hexagonal NiGeSi3O9 (space group P-6c2) by ML-r2SCAN meta-GGA → elastic constant C33 253 GPa
orthorhombic HoNiSb (space group P222) by ML-r2SCAN meta-GGA → elastic constant C33 183 GPa
Li16Ce3Ti2H24O30 (space group I-4m2) by ML-r2SCAN meta-GGA → elastic constant C33 97 GPa
orthorhombic Mn2CoAl2Y2 (space group Cmmm) by ML-r2SCAN meta-GGA → elastic constant C33 134 GPa
orthorhombic Ti5AuMn6 (space group Cmmm) by ML-r2SCAN meta-GGA → elastic constant C33 138 GPa
monoclinic Sr6YHf2Al12Au3 (space group P2_1/m) by ML-r2SCAN meta-GGA → elastic constant C33 98 GPa
monoclinic LaY3AlZn2Bi3 (space group Pm) by ML-r2SCAN meta-GGA → elastic constant C33 103 GPa
ErTi12Mn2Mo5 (space group R3m) by ML-r2SCAN meta-GGA → elastic constant C33 195 GPa
tetragonal YNiRhSr2 (space group I-4m2) by ML-r2SCAN meta-GGA → elastic constant C33 56 GPa
monoclinic C2H3MgF4LiP (space group P2_1/c) by ML-r²SCAN+rVV10 → elastic constant C33 69 GPa
orthorhombic Nb2CuIr11Pd3 (space group Pmc2_1) by ML-r2SCAN meta-GGA → elastic constant C33 482 GPa
U2PaSi2PO15 (space group C2/c) by ML-r2SCAN meta-GGA → elastic constant C33 119 GPa